Machine-learning estimates, not calculations

formula & theory & remark & ideal work of separation (W_sep) [J/m2] \\
\hline
cubic PrB6(111)/hexagonal SrPd5(11-21) junction & surrogate r²SCAN+rVV10 & - & 2.5 \\
fcc Pd(100)/orthorhombic SrSnO3(001) junction & surrogate r²SCAN+rVV10 & this method failed a lab check: work of separation & 1.8 \\
Im-3m Ir3Ge7(100) on Fm-3m HgPo(100) & surrogate r²SCAN+rVV10 & - & 1.1 \\
orthorhombic CrB(021)/cubic LaN(100) junction & surrogate r²SCAN+rVV10 & this method failed a lab check: work of separation & 3.5 \\
fcc Al(111)/tetragonal BiOBr(001) junction & surrogate r²SCAN+rVV10 & this method failed a lab check: work of separation & 0.3 \\
orthorhombic IrSi(101)/tetragonal CrO2(110) junction & surrogate r²SCAN+rVV10 & - & 1.9 \\
trigonal CaCd2Sb2(0001)/rhombohedral Th3N4(0001) junction & surrogate r²SCAN+rVV10 & - & 0.9 \\
cubic TmMg(110)/cubic RbH(110) junction & surrogate r²SCAN+rVV10 & this method failed a lab check: work of separation & 0.9 \\